Rough figures, taken from calculations and perturbed at random

* SiO2 [P3221], Sn(i) with charge +2, α-quartz: approximate r2SCAN (remark: The lowest form's or the saddle's largest moves, in the smaller cell and then in HSE06, add up to over 0.8 Å, so HSE06's value is less sure) migration energy (along [0 0 1]) 0.52 eV
* Ga2O3, substitutional Mg on the Ga sublattice diffusing with a Ga vacancy [-4], β-phase: approximate r2SCAN (remark: The guest and the vacancy have formal charges of one sign, so they may repel, and be kept together only by the definition) activation energy for migration (along [0 1 0]) 2.3 eV
* YOF [R-3m], Sn(Y) diffusing via V(Y), q = -2, rhombohedral: approximate HSE06 rate-limiting migration barrier (within the (0 0 1) plane) 3.35 eV
* Si, Au interstitial with charge +1, diamond-cubic: approximate r2SCAN migration enthalpy (in all three dimensions) 0.19 eV
* bcc W, vacancy-assisted Re on W sites (with V_W): approximate r2SCAN (remark: The final single points moved r2SCAN's barrier by +0.27 eV, so it depends on the k-points, or on which electronic state a run finds) migration barrier (in all three dimensions) 1.62 eV
* GeO2 [P3121], Ga in interstitial configuration [+3], α-quartz: approximate r2SCAN activation energy for migration (along [0 0 1]) 0.57 eV
* WSe2, Li(i) in charge state +1, bulk 2H: approximate HSE06 hopping barrier for long-range diffusion (within the (0 0 1) plane) 0.64 eV
* rhombohedral LiTaO3, diffusing F interstitials [+1]: approximate HSE06 (remark: The r2SCAN search in 80 sites also met a path whose top is at only about 2.2 eV; At the highest saddle the closed shell isn't the lowest electronic state) long-range migration barrier (in all three dimensions) 3.37 eV
* rock-salt MgO, Ga on interstitial sites [+3]: approximate r2SCAN hopping barrier for long-range diffusion (in all three dimensions) 0.72 eV
* ZnSe [F-43m], interstitial Hf diffusion, zinc-blende, charge +4: approximate r2SCAN (remark: In r2SCAN a form with the displaced host atom further from the guest, or the host further rearranged, lies up to 0.1 eV below the lowest compact form) activation energy for migration (in all three dimensions) 1.47 eV
* La2O3 [P-3m1], Si on La moving with a neighbouring V_La in the -2 charge state, hexagonal: approximate r2SCAN (remark: The lowest form's or the saddle's largest moves, in the smaller cell and then in HSE06, add up to over 0.8 Å, so HSE06's value is less sure) rate-limiting migration barrier (within the (0 0 1) plane) 1.78 eV
* ZrO2 [P21/c], vacancy-mediated Ga diffusion, monoclinic, on Zr's site, paired with a vacancy of Zr, charge -5: approximate r2SCAN (remark: The guest and the vacancy have formal charges of one sign, so they may repel, and be kept together only by the definition) activation energy for migration (along [0 1 0]) 2.93 eV
* GaP [F-43m], interstitial Zr atoms with charge 0, zinc-blende, unpaired electrons: 2: approximate r2SCAN activation energy for migration (in all three dimensions) 1.91 eV
* fluorite CaF2, N interstitial in charge state -1, unpaired electrons: 2: approximate r2SCAN energy barrier for diffusion (excluding formation) (in all three dimensions) 0.78 eV
* α-Al2O3, Hf on the Al site paired with a Al vacancy in charge state -2: approximate r2SCAN rate-limiting migration barrier (within the (0 0 1) plane) 2.47 eV
* hexagonal BN [P6₃/mmc], diffusion of interstitial vanadium, charge state +2, unpaired electrons: 3: approximate DFT-HSE06 (0 0 1) in-plane migration barrier 1.54 eV
* germanium, Ti on interstitial sites, q = +1, unpaired electrons: 3: approximate r2SCAN long-range migration barrier (in all three dimensions) 1.07 eV
* SiC, B_Si with a neighbouring V_Si [0], 4H, unpaired electrons: 1: approximate r2SCAN migration enthalpy (within the (0 0 1) plane) 5.78 eV
* In2O3 [Ia-3], -4 state of Ca substituting In and migrating via a In vacancy, bixbyite: approximate r2SCAN (remark: The guest and the vacancy have formal charges of one sign, so they may repel, and be kept together only by the definition) kinetic barrier to long-range diffusion (in all three dimensions) 2.01 eV
* fluorite-type CoSi2, B_Si bound to a nearest-neighbour Si vacancy: approximate r2SCAN migration barrier (in all three dimensions) 1.43 eV
* SiGe, ordered as zinc blende (the real alloy is random), Zn_i [0]: approximate r2SCAN migration energy (in all three dimensions) 0.89 eV
* HfSiO4, mobile interstitial Mo, q = +2, zircon-type, unpaired electrons: 2: approximate r2SCAN rate-limiting migration barrier (along [0 0 1]) 1.38 eV
* rock-salt TiC, He on interstitial sites: approximate r2SCAN diffusion barrier (in all three dimensions) 0.95 eV
* zinc-blende GaAs, mobile interstitial P with charge +1: approximate r2SCAN rate-limiting migration barrier (in all three dimensions) 0.48 eV